Surrogate-model predictions for real and hypothetical materials (not first-principles results)

With ML-r2SCAN+U+rVV10, we obtain for Cs₃MnCl₅ (space group I4/mcm) an effective mass of a hole (m*h) of 7.4 m0. Calculations on Ti₁₀Mn₆As₂Pb₂Se₂₄O₉ (space group I4̄) with ML-DFT (r2SCAN) yield an effective mass of a hole (m*h) of 2.16 m0.